Surrogate-model predictions

Ni3Si(111) on a V6C5(0001) substrate was studied in ML-predicted r2SCAN+rVV10, where its work of interfacial separation equals 5.08 J/m².

Within ML-predicted r2SCAN+rVV10, Pa(101) on a B13C2(0001) substrate is found to have a work of interfacial separation of 4.8 J/m².

Within ML-predicted r2SCAN+rVV10, Ti2GaC(0001) on a BaF2(111) substrate (remark: this method failed a lab check: work of separation) is found to have a work of interfacial separation of 0.97 J/m².

MgAl2O4(110) on a TiNiSn(110) substrate was studied in ML-predicted r2SCAN+rVV10, where its work of interfacial separation equals 2.11 J/m².

SrMg(100) on a CuAl(001) substrate was studied in ML-predicted r2SCAN+rVV10, where its work of interfacial separation equals 2.31 J/m².

Pm-3m NiAl(110) on Cmcm CaAg(010) was studied in ML-predicted r2SCAN+rVV10, where its work of interfacial separation equals 1.86 J/m².

Fm-3m Pt(100) on Pm-3m TbMg(111) was studied in ML-predicted r2SCAN+rVV10, where its work of interfacial separation equals 4.7 J/m².

InTe(111) on a Cu2HgSiS4(010) substrate was studied in ML-predicted r2SCAN+rVV10 (remark: this method failed a lab check: work of separation), where its work of interfacial separation equals 0.38 J/m².

Within ML-predicted r2SCAN+rVV10, LiCl(001) (rock salt type) covered by Ta(110) (remark: this method failed a lab check: a work of adhesion's change between two substrates) is found to have a work of separation (WoS) of 0.35 J/m².

YIr2(100) on an orthorhombic CaSnO3(100) substrate was studied in ML-predicted r2SCAN+rVV10 (remark: this method failed a lab check: work of separation), where its work of interfacial separation equals 2.34 J/m².

Within ML-predicted r2SCAN+rVV10, P-3m1 SnS2(0001) on P63/mmc InGaO3(0001) is found to have a work of interfacial separation of 0.22 J/m².

Within ML-predicted r2SCAN+rVV10, P-3m1 SiTe2(0001) on Pm-3m TbMg(100) is found to have a work of interfacial separation of 2.95 J/m².

Within ML-predicted r2SCAN+rVV10, PtGe(011) on an YCuO2(10-10) substrate (remark: this method failed a lab check: work of separation) is found to have a work of interfacial separation of 0.95 J/m².

Within ML-predicted r2SCAN+rVV10, Fm-3m Co2MnSi(110) on P-3m1 Mg3Sb2(0001) (remark: this method failed a lab check: work of separation) is found to have a work of interfacial separation of 1.71 J/m².

Co2MnGa(111) on a BaSe(100) substrate was studied in ML-predicted r2SCAN+rVV10 (remark: this method failed a lab check: work of separation), where its work of interfacial separation equals 1.26 J/m².

Ni3C(11-23) on an YMg(110) substrate was studied in ML-predicted r2SCAN+rVV10, where its work of interfacial separation equals 3.56 J/m².

Pnma ZrPtGe(001) on Fm-3m Fe3Al(100) was studied in ML-predicted r2SCAN+rVV10, where its work of interfacial separation equals 3.89 J/m².

Pm-3m Ti3AlC(100) on Pm-3n Nb3Sn(100) was studied in ML-predicted r2SCAN+rVV10, where its work of interfacial separation equals 3.31 J/m².

CoSn2(101) on a Ru5Si3(010) substrate was studied in ML-predicted r2SCAN+rVV10, where its work of interfacial separation equals 2.55 J/m².

MgF2(110) (rutile type) covered by CuPd(110) was studied in ML-predicted r2SCAN+rVV10 (remark: this method failed a lab check: a work of adhesion's change between two substrates), where its work of separation (WoS) equals 0.61 J/m².

NiB(010) on a ScAl3(111) substrate was studied in ML-predicted r2SCAN+rVV10, where its work of interfacial separation equals 2.95 J/m².

LaCd(111) on a Ba3P2O8(0001) substrate was studied in ML-predicted r2SCAN+rVV10 (remark: this method failed a lab check: work of separation), where its work of interfacial separation equals 0.98 J/m².

Within ML-predicted r2SCAN+rVV10, TaB2(10-11) on a Ni3Ge(110) substrate is found to have a work of interfacial separation of 4.36 J/m².

NiSb(0001) on a ScVO4(100) substrate was studied in ML-predicted r2SCAN+rVV10 (remark: this method failed a lab check: work of separation), where its work of interfacial separation equals 1.39 J/m².

Within ML-predicted r2SCAN+rVV10, P42/mnm Bi2MgO6(101) on R-3c InBO3(10-11) is found to have a work of interfacial separation of 1.56 J/m².

Within ML-predicted r2SCAN+rVV10, YNi2(110) on a HgPo(110) substrate is found to have a work of interfacial separation of 2.68 J/m².

Within ML-predicted r2SCAN+rVV10, CoPt(100) on a TiH2(112) substrate is found to have a work of interfacial separation of 3.56 J/m².

Hf2Si(211) on a Rh(100) substrate was studied in ML-predicted r2SCAN+rVV10, where its work of interfacial separation equals 5.83 J/m².

Within ML-predicted r2SCAN+rVV10, Ta3Al2C(100) on a VNi3(001) substrate is found to have a work of interfacial separation of 4.92 J/m².

Fm-3m Pt(100) on I4/mcm Mo2B(101) was studied in ML-predicted r2SCAN+rVV10, where its work of interfacial separation equals 5.66 J/m².

R-3 Mo3Te4(10-11) on Pnma IrSi(011) was studied in ML-predicted r2SCAN+rVV10, where its work of interfacial separation equals 1.05 J/m².

Within ML-predicted r2SCAN+rVV10, R-3m RbTmS2(10-11) on P63/mmc BaAgSb(10-12) is found to have a work of interfacial separation of 0.66 J/m².